Estimated by a model fitted to DFT

Formula & Method & Remark & Result \\
\hline
ZnGeAs$_2$(100)/VFeSb(100) interface & ML-predicted r2SCAN+rVV10 & - & work of separation (WoS) 2.52 J m⁻² \\
LaPt$_2$(110)/PaIr$_3$(110) interface & ML-predicted r2SCAN+rVV10 & - & work of separation (WoS) 4.2 J m⁻² \\
P-31m Ta2N(0001) on Pm-3n V3Si(110) & ML-predicted r2SCAN+rVV10 & - & work of separation (WoS) 5.04 J m⁻² \\
Au(111)–Pb-terminated PbTiO$_3$(100) (tetragonal perovskite type) interface & ML-predicted r2SCAN+rVV10 & this method failed a lab check: a work of adhesion's change between two substrates & interfacial cleavage energy 0.73 J m⁻² \\
CoSi$_2$(111)/ScB$_2$(10$\bar{1}$1) interface & ML-predicted r2SCAN+rVV10 & - & work of separation (WoS) 2.89 J m⁻² \\
FePd(101)/α-W(111) interface & ML-predicted r2SCAN+rVV10 & - & work of separation (WoS) 4.47 J m⁻² \\
Pm-3m HoMg (100) deposited on Fm-3m potassium hexachloroplatinate (110) & ML-predicted r2SCAN+rVV10 & this method failed a lab check: work of separation & work of separation (WoS) 3.07 J m⁻² \\
RbO(011)/K$_2$Se(111) interface & ML-predicted r2SCAN+rVV10 & - & work of separation (WoS) 0.4 J m⁻² \\
Cu(111)–PbF$_2$(111) (fluorite type) interface & ML-predicted r2SCAN+rVV10 & this method failed a lab check: a work of adhesion's change between two substrates & interfacial cleavage energy 0.69 J m⁻² \\
LiPb(01$\bar{1}$2)/TiC(100) interface & ML-predicted r2SCAN+rVV10 & - & work of separation (WoS) 1.25 J m⁻² \\
P-62m Pt2Ge(10-11) on Pmc21 ScAlN2(010) [wurtzite (10-10)] & ML-predicted r2SCAN+rVV10 & this method failed a lab check: work of separation & work of separation (WoS) 2.33 J m⁻² \\
Zr$_2$InN(0001)/PtGe$_2$(110) interface & ML-predicted r2SCAN+rVV10 & - & work of separation (WoS) 3.55 J m⁻² \\
Ir$_3$Si(101)/Ti$_2$O(01$\bar{1}$1) interface & ML-predicted r2SCAN+rVV10 & - & work of separation (WoS) 4.7 J m⁻² \\
P4/mbm Mo3B2(100) on Pnma PrScO3(001) & ML-predicted r2SCAN+rVV10 & this method failed a lab check: work of separation & work of separation (WoS) 2.39 J m⁻² \\
Pd(001)–PbO(001) (litharge type) interface & ML-predicted r2SCAN+rVV10 & this method failed a lab check: a work of adhesion's change between two substrates & interfacial cleavage energy 1.36 J m⁻² \\
SrMg(110)/CaCl$_2$(110) interface & ML-predicted r2SCAN+rVV10 & this method failed a lab check: work of separation & work of separation (WoS) 0.44 J m⁻² \\
TiW(110) [bcc (110)]/MgAg(100) interface & ML-predicted r2SCAN+rVV10 & - & work of separation (WoS) 2.7 J m⁻² \\
Pm-3m Ni3Ge(100) on I4/mcm Ta2B(001) & ML-predicted r2SCAN+rVV10 & - & work of separation (WoS) 6.08 J m⁻² \\
Nb$_2$AlC(0001)/Zr$_5$Si$_3$(0001) interface & ML-predicted r2SCAN+rVV10 & - & work of separation (WoS) 4.59 J m⁻² \\
SrPd$_2$(100)/NiSb(10$\bar{1}$1) interface & ML-predicted r2SCAN+rVV10 & - & work of separation (WoS) 2.31 J m⁻² \\
Ta$_2$C(0001)/CdTe(110) interface & ML-predicted r2SCAN+rVV10 & this method failed a lab check: work of separation & work of separation (WoS) 2.01 J m⁻² \\
NiSi$_2$(110)/NaMgF$_3$(010) interface & ML-predicted r2SCAN+rVV10 & this method failed a lab check: work of separation & work of separation (WoS) 0.33 J m⁻² \\
ZrSiO$_4$(100)/InGaO$_3$(0001) interface & ML-predicted r2SCAN+rVV10 & - & work of separation (WoS) 1.04 J m⁻² \\
TaB(010)/Nb$_3$Te$_4$(10$\bar{1}$0) interface & ML-predicted r2SCAN+rVV10 & - & work of separation (WoS) 2.62 J m⁻² \\
Re(10$\bar{1}$1)/PtGe(001) interface & ML-predicted r2SCAN+rVV10 & - & work of separation (WoS) 3.73 J m⁻² \\
ErSb(100)/LiF(100) interface & ML-predicted r2SCAN+rVV10 & this method failed a lab check: work of separation & work of separation (WoS) 0.35 J m⁻² \\
Cu$_3$Ge(001)/trigonal La$_2$O$_3$(0001) interface & ML-predicted r2SCAN+rVV10 & this method failed a lab check: work of separation & work of separation (WoS) 0.88 J m⁻² \\
ZrSi$_2$(001)/SrMg$_2$Bi$_2$(10$\bar{1}$1) interface & ML-predicted r2SCAN+rVV10 & this method failed a lab check: work of separation & work of separation (WoS) 0.93 J m⁻² \\
Pm-3m LaZn(110) on F-43m InP(110) & ML-predicted r2SCAN+rVV10 & this method failed a lab check: work of separation & work of separation (WoS) 1.81 J m⁻² \\
P6/mmm NbB2(10-11) on Fm-3m CdF2(111) & ML-predicted r2SCAN+rVV10 & this method failed a lab check: work of separation & work of separation (WoS) 0.96 J m⁻² \\
Cmcm ZrGe2(021) on Pm-3m BaSnO3(110) & ML-predicted r2SCAN+rVV10 & this method failed a lab check: work of separation & work of separation (WoS) 1.58 J m⁻² \\
Zr(10$\bar{1}$1)/K$_3$Sb(0001) interface & ML-predicted r2SCAN+rVV10 & this method failed a lab check: work of separation & work of separation (WoS) 0.87 J m⁻² \\